Predictions of a model fitted to DFT for known or invented materials (not calculations).

When a substitutional chromium impurity at the aluminum site (Cr$_{\mathrm{Al}}$) in orthorhombic AgAlO$_{2}$ is calculated with ML-r2SCAN with HSE06 band edges (remark: further charges may be stable), the (0/+) level relative to the valence band maximum is 1.92 eV. When the interface between crystalline Ga$_{3}$RhC$_{4}$ and a-Al$_{2}$O$_{3}$ is calculated with ML-r2SCAN (remark: a learned potential made the glass; this method failed a lab check), the Φ$_{m}$,eff is 4.01 eV. We ran ML-r2SCAN+rVV10 on the potassium gold bromide KAuBr$_{4}$ [P2$_{1}$/c] and found that its rigidity modulus is 6.5 GPa. We ran ML-r2SCAN+rVV10 on Bi$_{2}$TeO$_{5}$(100) with a tetragonal YSi$_{2}$(001) overlayer (remark: this method failed a lab check) and found that its separation work is 0.92 J m⁻².